Approximate values: calculated results with some random noise added.

Approximate r²SCAN+rVV10 | Co(0001) on LiF(001) (rock salt structure) (remark: this method failed a lab check: a work of adhesion's change between two substrates) | ideal work of separation (W$_{sep}$) | about 0.3 J/m²
The table lists the approximate r²SCAN+rVV10 with HSE06 band edges conduction-band edge of RbDyS$_{2}$ above that of BaNiF$_{6}$ for rhombohedral RbDyS$_{2}$(0001)/rhombohedral BaNiF$_{6}$(11-20) (remark: 4f levels left out) as 2.3 eV.
Based on approximate PBE0, the E$_{b}$ (energy released on pairing) for (S$_{\mathrm{O}}$-H$_{\mathrm{i}}$)′ from S$_{\mathrm{O}}^{×}$ + H$_{\mathrm{i}}$′ for a S–H defect pair (S$_{\mathrm{O}}$–H$_{\mathrm{i}}$) in monoclinic HfO$_{2}$ (remark: a level of S_O–H_i may be missing) is estimated at about 0.78 eV.
With the approximate HSE06+SOC functional, the conduction-band edge of Hg$_{0.375}$Zn$_{0.5}$Cd$_{0.125}$S above that of ZnSe for the junction between ZnSe and Hg$_{0.375}$Zn$_{0.5}$Cd$_{0.125}$S, pseudomorphic on GaAs(001) works out to about -0.63 eV.
With exchange and correlation described by approximate HSE06, the E$_{b}$ (energy released on pairing) for (Si$_{\mathrm{Hf}}$-W$_{\mathrm{Hf}}$)′′′ from Si$_{\mathrm{Hf}}$′′ + W$_{\mathrm{Hf}}$′ for a Si–W defect pair (Si$_{\mathrm{Hf}}$–W$_{\mathrm{Hf}}$) in ZrHfO$_{4}$ (Pc, compositionally ordered alloy) (remark: some electrons of Si_Hf–W_Hf(-3) may be the host's own; some electrons of Si_Hf(-2) may be the host's own) is about 0.1 eV.
For the E$_{b}$ (energy released on pairing) for neutral defects for an Al–vacancy defect pair (Al$_{\mathrm{Zn}}$–V$_{\mathrm{Ga}}$) in ZnGaInO$_{4}$ (P2/m, compositionally ordered alloy) (remark: Al_Zn–v_Ga can rearrange into a lower defect; the host may rearrange around v_Ga(0); v_Ga can rearrange into a lower defect), the approximate HSE06 value is 2.2 eV.
